Calculated results with some random noise added

We ran approximate r2SCAN on the +1 state of mobile interstitial Sb in InP (F-43m) (zinc-blende) and found that its kinetic barrier to long-range diffusion (in all three dimensions) is 1.04 eV.

When Al on the Hf sublattice immediately neighbouring substitutional Ta on the Hf site in m-HfO2 is calculated with approximate HSE06, the (+1/0) level measured from the valence band maximum is 0.79 eV.